Formula & Method & Specific interface energy γ$_{i}$ [J/m²] \\
\hline
interface between CaSn$_{3}$ and Si(001), with Ga segregated at the interface & ML-r²SCAN & 0.49 \\
interface between Hf$_{3}$Rh$_{5}$ and InGaP$_{2}$(001) & ML-r²SCAN & 0.51 \\
NiSb on AlGaSb2(110) & ML-r²SCAN & 0.69 \\
interface between YNi and GaN(0001) & ML-r²SCAN & 0.15 \\
interface between TiSe and AlN(10$\bar{1}$0) & ML-r²SCAN & 1.89 \\
interface between AuGa$_{2}$ and AlP(110) & ML-r²SCAN & 0.89 \\
Ti2Pd on AlGaSb2(110) & ML-r²SCAN & 0.41 \\
interface between Ni$_{2}$In and GaN(0001) & ML-r²SCAN & 1.06 \\
Ti2AlC on CdZnTe2(110) & ML-r²SCAN & 0.11 \\
TiCu2Al on N-terminated diamond(001) & ML-r²SCAN & 1.99 \\
interface between La$_{5}$Si$_{3}$ and 4H-SiC(000$\bar{1}$) & ML-r²SCAN & 1.50 \\
interface between PdGa and Si(111) & ML-r²SCAN & 0.64 \\